A fitted model's guesses for possibly hypothetical materials.

* a-Al$_{0.56}$Si$_{0.44}$O$_{1.01}$N$_{0.47}$: ML-r2SCAN+rVV10 (remark: a learned potential made the glass) density 2.93 g/cm³
* Re$_2$BC(10$\bar{1}$1) surface (P$\bar{6}$m2): an ML model of the study of adsorption in HSE06+D4 (starting from r2SCAN's structures) adsorption energy of H by HSE06+D4 -1.24 eV
* SiO(SO$_3$) (Pmc2$_1$), antisite O on the Si sublattice, at the defect's most favorable μ limit: ML-r2SCAN with HSE06 band edges (remark: further charges may be stable) formation energy with Fermi level in mid gap 5.35 eV
* ThRu (Cmcm): ML-r2SCAN meta-GGA phonon-limited resistivity at 300 K 26.0 μΩ cm
* ZrRu$_2$/H-terminated diamond (111) interface: ML-r2SCAN meta-GGA interface energy 1.06 J/m²
* ZrMn$_2$O$_5$ (Pbam): ML-r2SCAN meta-GGA estimated band gap 1.40 eV
* Ba$_4$BeZnGe$_2$Sb$_2$ (C2/c): ML-r2SCAN+rVV10 hole mass 0.49 m_e
* a-SiO$_2$–Ta$_2$O$_5$–La$_2$O$_3$ (69.3 mol% SiO$_2$, 26.8 mol% Ta$_2$O$_5$, 3.9 mol% La$_2$O$_3$): ML-r2SCAN meta-GGA (remark: a learned potential made the glass) formation energy -2.98 eV/atom
* HfGe/6H-SiC (0001) interface: ML-r2SCAN meta-GGA interface energy 1.87 J/m²
* Na2BaO (P4/nmm): ML-r2SCAN meta-GGA energy of formation -1.36 eV/atom
* Bi$_2$Se$_3$ monolayer on a Sb (0001) electrode: ML-r2SCAN+rVV10 with HSE06 band edges (remark: this method failed a lab check) electron barrier -0.72 eV
* Ba$_2$LuHfHO$_5$ (Pma2): ML-r2SCAN meta-GGA shear modulus 70 GPa
* I4/mcm CoSn2(110) on Fm-3m BaTe(100): ML-r2SCAN+rVV10 with HSE06 band edges (remark: this method failed a lab check) electron barrier 0.87 eV
* interface between Zr (0001) and SnO$_2$ (110): ML-r2SCAN+rVV10 with HSE06 band edges electron barrier -0.45 eV
* As$_2$S$_3$ (2L): ML-r2SCAN+rVV10 (remark: this method failed a lab check) work of separation 0.261 J/m²
* SrGa$_2$Ge$_2$O$_8$ (P2$_1$/c), substitutional Cl impurity at the O site: ML-r2SCAN with HSE06 band edges (remark: further charges may be stable) transition level above valence band (0/-1) 3.99 eV